Surrogate-model predictions

At the ML-HSE06 level, a Cr–C defect pair (Cr_{i}–C_{O}) in beta-Ga2O3 shows a binding energy (positive if they attract) (C_O(-1) + Cr_i(+1) → C_O–Cr_i(0)) of 1.93 eV.
According to ML-HSE06, P on Zn's site next to Ta on Zn's site in zinc-blende ZnS (F-43m) has a binding energy (positive if they attract) (P_Zn(+1) + Ta_Zn(+1) → P_Zn–Ta_Zn(+2)) of -0.21 eV.
At the ML-HSE06 level, a Mn–As defect pair (Mn_{i}–As_{Hf}) in HfSiO4 (I41/amd) (remark: shallow levels aren't counted) shows a transition level above valence band (+5/+4) of 0.6 eV.
At the ML-HSE06 level, a Lu–La defect pair (Lu_{Sn}–La_{Sn}) in cassiterite (SnO2) shows a binding energy (positive if they attract) (between neutral defects) of 0.79 eV.
At the ML-estimated HSE06 level, a defect pair of the vanadium interstitial and a substitutional F impurity at the N site in GaN shows a binding energy (positive if they attract) (between neutral defects) of 1.13 eV.
At the ML-estimated HSE06 level, interstitial F next to interstitial N in monoclinic HfO2 (P21/c) shows a binding energy (positive if they attract) (F_i(-1) + N_i(+1) → F_i–N_i(0)) of 1.02 eV.
At the ML-HSE06 level, an O–Ag defect pair (O_{i}–Ag_{Si}) in Si (remark: shallow levels aren't counted) shows a transition level above valence band (0/-1) of 0.79 eV.
According to ML-predicted HSE06, a H–K defect pair (H_{i}–K_{Al}) in alpha-Al2O3 has a binding energy (positive if they attract) (between neutral defects) of 5.85 eV.
At the ML-HSE06 level, a vacancy–Cl defect pair (Va_{Ga}–Cl_{As}) in GaAs (remark: shallow levels aren't counted) shows a transition level above valence band (0/-1) of 0.26 eV.
According to ML-estimated HSE06, a K–Na defect pair (K_{i}–Na_{In}) in InGaZnO4 (P2/m) (atomically ordered alloy) (remark: shallow levels aren't counted) has a transition level below conduction band (0/-1) of 2.42 eV.
According to estimated HSE06, As on Ga's site next to Ga on Sb's site in zinc-blende GaSb (F-43m) has a binding energy (positive if they attract) (As_Ga(0) + Ga_Sb(-2) → As_Ga–Ga_Sb(-2)) of 0.78 eV.
According to ML-HSE06, C on O's site next to Fe on Si's site in alpha-quartz SiO2 (P3221) (remark: shallow levels aren't counted) has a transition level below conduction band (-2/-3) of 1.37 eV.